# Estimates from a network trained on simulations for known or invented materials (not calculations)

ML-r2SCAN shifted to the HSE06 gap gives triclinic RbAsBrF3 (P-1) a refractive index at a wavelength of 589 nm of 1.71.
ML-r2SCAN+rVV10 shifted to the HSE06 gap gives orthorhombic BaTiWO6 (Pmc21) a refractive index at a wavelength of 589 nm of 2.22.
ML-r2SCAN+rVV10 shifted to the HSE06 gap predicts that trigonal CdCa2As2 (P-3m1) has a refractive index at a wavelength of 589 nm of 3.69.
ML-r2SCAN shifted to the HSE06 gap gives monoclinic Fe2PdF7 (C2/c) a refractive index at a wavelength of 589 nm of 1.78.
ML-r2SCAN shifted to the HSE06 gap gives K3ErSb2O6 (P-3m1) a refractive index at a wavelength of 589 nm of 1.92.
ML-r2SCAN shifted to the HSE06 gap predicts that rhombohedral K3NdH2F8 (R-3m) has a refractive index at a wavelength of 589 nm of 1.41.
ML-r2SCAN+rVV10 shifted to the HSE06 gap gives tetragonal NaInSnO4 (I-4) a refractive index at a wavelength of 589 nm of 1.77.
ML-r2SCAN+rVV10 shifted to the HSE06 gap gives Pb6AcO7Cl (C2/m) a refractive index at a wavelength of 589 nm of 2.38.
ML-r2SCAN shifted to the HSE06 gap gives Ba2CaP2O8 (R-3m) a refractive index at a wavelength of 589 nm of 1.75.
ML-r2SCAN+rVV10 shifted to the HSE06 gap gives monoclinic Rb2CrUTe4 (P2/m) a refractive index at a wavelength of 589 nm of 2.85.
ML-r2SCAN+U shifted to the HSE06 gap gives monoclinic RaCr4W2F18 (Pc) a refractive index at a wavelength of 589 nm of 1.64.
ML-r2SCAN shifted to the HSE06 gap predicts that IrSbTe (Pca21) has a refractive index at a wavelength of 589 nm of 5.38.
ML-r2SCAN+U shifted to the HSE06 gap predicts that Cu2NiWO6 (I212121) has a refractive index at a wavelength of 589 nm of 2.33.
ML-r2SCAN+rVV10 shifted to the HSE06 gap predicts that triclinic SnBiIrAuXeF15 (P-1) has a refractive index at a wavelength of 589 nm of 1.77.
ML-r2SCAN+rVV10 shifted to the HSE06 gap gives monoclinic BiIn2AlS6 (C2/c) a refractive index at a wavelength of 589 nm of 2.80.
ML-r2SCAN+U shifted to the HSE06 gap gives orthorhombic Ca2MoPdO5 (Cmc21) a refractive index at a wavelength of 589 nm of 2.70.
ML-r2SCAN shifted to the HSE06 gap gives monoclinic BaY2TeO6 (C2/c) a refractive index at a wavelength of 589 nm of 2.04.
ML-r2SCAN shifted to the HSE06 gap gives tetragonal RaSr2Ca2F10 (I4/mmm) a refractive index at a wavelength of 589 nm of 1.50.
ML-r2SCAN+rVV10 shifted to the HSE06 gap gives Ac4Ga2S9 (Pmmn) a refractive index at a wavelength of 589 nm of 2.53.
ML-r2SCAN shifted to the HSE06 gap predicts that orthorhombic ordered Cs0.4Li0.6F (Ibam) has a refractive index at a wavelength of 589 nm of 1.49.
ML-r2SCAN shifted to the HSE06 gap gives tetragonal Na2ZnHfS4 (I-4) a refractive index at a wavelength of 589 nm of 2.14.
ML-r2SCAN+U shifted to the HSE06 gap predicts that tetragonal MnPdHfO6 (P42nm) has a refractive index at a wavelength of 589 nm of 2.94.
ML-r2SCAN shifted to the HSE06 gap predicts that monoclinic NaGdP2O7 (P21/c) has a refractive index at a wavelength of 589 nm of 1.60.
ML-r2SCAN shifted to the HSE06 gap predicts that monoclinic Sr2PdRhO6 (C2/m) has a refractive index at a wavelength of 589 nm of 3.57.
ML-r2SCAN+rVV10 shifted to the HSE06 gap predicts that monoclinic Li2Y2ZrS6 (C2/m) has a refractive index at a wavelength of 589 nm of 2.60.
ML-r2SCAN shifted to the HSE06 gap predicts that triclinic Ac7Nb3W4O30 (P-1) has a refractive index at a wavelength of 589 nm of 2.17.
ML-r2SCAN shifted to the HSE06 gap predicts that CaSr4Au2O8 (I4/mmm) has a refractive index at a wavelength of 589 nm of 2.12.
ML-r2SCAN+rVV10 shifted to the HSE06 gap gives hexagonal W2MoTe6 (P-6m2) a refractive index at a wavelength of 589 nm of 4.58.
ML-r2SCAN shifted to the HSE06 gap predicts that tetragonal Ca4PS2F (I4/mmm) has a refractive index at a wavelength of 589 nm of 2.47.
ML-r2SCAN+U shifted to the HSE06 gap predicts that triclinic Li4V5O10 (P1) has a refractive index at a wavelength of 589 nm of 2.53.
an ML model of an independent-particle absorption spectrum (r2SCAN, shifted to HSE06's gap) predicts that monoclinic RbLaW2O8 (C2/m) has a refractive index at a wavelength of 589 nm of 2.05.
ML-r2SCAN+rVV10 shifted to the HSE06 gap gives hexagonal Cs6CdSe4 (P63mc) a refractive index at a wavelength of 589 nm of 2.15.